Estimates, from a fitted model

For each compound: ML-estimated modulus of rigidity [gigapascals]; ML-estimated highest Raman-active frequency [wavenumbers]
Yb2CrS 33.9 237
MgGaGeHO5 63 1811
TbB2Si2 85 772
MgSb 23.4 243
Ti2AlLi 48.3 384
Ag0.97Ga0.03 (space group Fm-3m, no. 225) 29.3 178
CaCo1.5642Os0.0998Ni0.206As2 42.7 295
CuAs2F2O3 13.7 861
GeGa2O4 31.3 832
ZnH2 15.6 1785
In4MoS8 23.5 412
Mn2.43Fe0.47Ca0.108Cu0.012Al1.98Sn3O12 78 799
Zr2GaC 92 564
CaYO(InO3) (space group Pnma, no. 62) 66 621
MnB2O4 86 1191
La12Si11Ge2 40.9 341